Machine-learning estimates, not calculations

Formula & Space group & System & Method & Remark & Result \\
\hline
α-alumina & - & Be_i-Be_i & estimated hybrid DFT (HSE06) & - & complex binding energy ((Be_i–Be_i)× formed from Be_i× + Be_i×, positive if bound) 0.96 eV \\
alpha-quartz silica & - & As_Si-B_Si & ML-predicted hybrid DFT (HSE06) & shallow levels aren't counted & donor level (0/1+) above E_v 0.73 eV \\
monoclinic hafnium oxide & P21/c & Cu_Hf-Mg_Hf & surrogate hybrid DFT (HSE06) & shallow levels aren't counted & donor level (0/1+) above E_v 0.49 eV \\
diamond-cubic carbon & Fd-3m & W hopping between interstitial positions, +1 charge state & ML-estimated DFT (r2SCAN) & - & migration barrier 2.94 eV \\